Estimates, from a fitted model

Figure 3. Structure of Ba2Tl9Co3I19, whose ML-estimated atomic volume is 40.2 Å³ per atom.
Ag6AsBrS5    ML-estimated energy gap    1.0 electron-volts
Recall: the ML-estimated enthalpy of formation of Co4Ni is -0.04 eV per atom.
At room temperature, Cd0.3Ca0.7O has an ML-estimated elastic constant C12 of 78 GPa.
I4/mmm Ga2Co displays an ML-estimated enthalpy of formation of -0.31 eV/atom.
The ML-estimated formation enthalpy of Rh2LiGe is roughly -0.87 eV/atom.
CuInSe3Sr, ML-estimated direct band gap: 1.29 electron-volts (RT)
HY(WO3)2 [Pnma] has an ML-estimated band gap that is 1.6 electron-volts.
Parameter used for La0.8Ba0.2 — ML-estimated elastic modulus E: 32.3 gigapascals
OK so Bi2Se2O7 has an ML-estimated enthalpy of formation ΔH_f of -1.17 eV/atom.
The room-temperature ML-estimated Debye temperature Θ_D of GdCoPO is 343 kelvin.
Take the ML-estimated effective electron mass of Cl0.6B0.4 to be 0.51 m₀.
Key facts about TiFeBi0.53Sm0.47BaO6 (P4mm)
• ML-estimated lattice parameter a: 3.838 Å
The room-temperature ML-estimated elastic stiffness constant C11 for LuMn4Ho2Si6 is approximately 239 GPa.
As for KV(HAsO3)2, its ML-estimated modulus of compression is 38.9 gigapascals.
As a reference point, Ti2Al0.41Ga0.59C has an ML-estimated hardness of 3.24 GPa.